Rough figures, taken from calculations and perturbed at random

m-HfO2, C_O–Nb_Hf pair
functional: approximate HSE
complex binding energy (energy released on pairing) for (C_O–Nb_Hf)⁻¹ formed from C_O⁻² + Nb_Hf⁺¹: 1.64 eV